Surrogate-model predictions

With ML-predicted HSE06, we obtain for the La_Hf-W_Hf complex in HfO2 (space group Pca21) (remark: shallow levels aren't counted) a ε(0/-1) above the valence band maximum of 3.69 eV.
With ML-estimated HSE06, we obtain for nickel in an interstitial position next to vanadium in an interstitial position in theta-aluminum oxide (remark: shallow levels aren't counted) a transition level above valence band (0/-1) of 6.17 eV.
With estimated HSE06, we obtain for the 1NN complex of Ti on the Si sublattice with the C_i defect in 4H-SiC (space group P63mc) an energy released by the reaction Ti_Si(0) + C_i(0) → Ti_Si–C_i(0) of 1.17 eV.
Calculations on the nearest-neighbour pair of Zn at a site normally held by Si and an interstitial Na atom in diamond cubic Si (space group Fd-3m) with surrogate HSE06 yield a binding energy (positive if they attract) (between neutral defects) of 1.58 eV.